Estimates for ideal, clean interfaces

rhombohedral Y2C(0001)/orthorhombic BaBr2(101) interface; ML-estimated r²SCAN+rVV10 (remark: this method failed a lab check: work of separation); ideal work of separation (W_sep): 0.8 J/m2
cubic TmAu(110)/ferroelectric orthorhombic ZrO2(110) interface; ML-estimated r²SCAN+rVV10 (remark: this method failed a lab check: work of separation); ideal work of separation (W_sep): 2.5 J/m2
hexagonal Cr2AlC(0001)/orthorhombic InGaN2(010) [wurtzite (10-10)] interface; ML-estimated r²SCAN+rVV10 (remark: this method failed a lab check: work of separation); ideal work of separation (W_sep): 3.2 J/m2
cubic YSb(100)/tetragonal Zr2Si(101) interface; ML-estimated r²SCAN+rVV10; ideal work of separation (W_sep): 1.8 J/m2
Pm-3m NdHg(111) on Fm-3m LaSb(100); ML-estimated r²SCAN+rVV10; ideal work of separation (W_sep): 1.3 J/m2
CaO(110) covered by La(111); ML-estimated r²SCAN+rVV10 (remark: this method failed a lab check: a work of adhesion's change between two substrates); separation work: 1.7 J/m2
hexagonal Dy(0001)/orthorhombic KO(110) interface; ML-estimated r²SCAN+rVV10 (remark: this method failed a lab check: work of separation); ideal work of separation (W_sep): 2.3 J/m2
cubic Cu3TaSe4(100)/cubic PbTiO3(100) interface; ML-estimated r²SCAN+rVV10; ideal work of separation (W_sep): 0.9 J/m2
tetragonal MnAl(001)/cubic KMgF3(100) interface; ML-estimated r²SCAN+rVV10 (remark: this method failed a lab check: work of separation); ideal work of separation (W_sep): 0.7 J/m2
orthorhombic MoO3(100)/orthorhombic SrV2O6(001) interface; ML-estimated r²SCAN+rVV10; ideal work of separation (W_sep): 0.2 J/m2
hexagonal Ru(0001)/orthorhombic BaBr2(100) interface; ML-estimated r²SCAN+rVV10 (remark: this method failed a lab check: work of separation); ideal work of separation (W_sep): 0.8 J/m2
tetragonal NbAs(001)/half-Heusler YPtSb(100) interface; ML-estimated r²SCAN+rVV10 (remark: this method failed a lab check: work of separation); ideal work of separation (W_sep): 2.9 J/m2
orthorhombic NiSi(111)/cubic MgPd(100) interface; ML-estimated r²SCAN+rVV10; ideal work of separation (W_sep): 3.3 J/m2
tetragonal W2B(101)/cubic MgAg(110) interface; ML-estimated r²SCAN+rVV10; ideal work of separation (W_sep): 3 J/m2
rhombohedral CuAlO2(01-12)/sillenite Bi12GeO20(110) interface; ML-estimated r²SCAN+rVV10; ideal work of separation (W_sep): 0.6 J/m2
Chevrel-phase Mo3Te4(11-20)/L10 MnPt(001) interface; ML-estimated r²SCAN+rVV10; ideal work of separation (W_sep): 1.7 J/m2
Fm-3m Pd(100) on P42/mnm MoO2(001); ML-estimated r²SCAN+rVV10; ideal work of separation (W_sep): 2.1 J/m2
tetragonal TiH2(101)/tetragonal Zr2Si(101) interface; ML-estimated r²SCAN+rVV10; ideal work of separation (W_sep): 2.2 J/m2
ZrSi(111) covered by Al(001); ML-estimated r²SCAN+rVV10 (remark: this method has passed no lab check, and failed one on pairs that react); separation work: 2.4 J/m2
monoclinic Nb2O5(100)/trigonal SrMg2Bi2(0001) interface; ML-estimated r²SCAN+rVV10; ideal work of separation (W_sep): 0.9 J/m2
tetragonal Zr3Ge(100)/cubic SrO(100) interface; ML-estimated r²SCAN+rVV10 (remark: this method failed a lab check: work of separation); ideal work of separation (W_sep): 1.4 J/m2
tetragonal W2B(211)/hexagonal Ti2GaC(0001) interface; ML-estimated r²SCAN+rVV10; ideal work of separation (W_sep): 5.5 J/m2
orthorhombic Cu2GeTe3(121)/orthorhombic Pd7Se4(010) interface; ML-estimated r²SCAN+rVV10; ideal work of separation (W_sep): 1.6 J/m2
tetragonal Co2B(101)/face-centered cubic Ni(100) interface; ML-estimated r²SCAN+rVV10; ideal work of separation (W_sep): 4.3 J/m2